{"compound": "YPt2 on AlN(10-10)", "method": "ML-r2SCAN", "interfacial energy γ [J/m²]": 1.58}